- SrLiGa3Au8 in Fmmm: ML-DFT-r2SCAN formation energy -0.38 eV per atom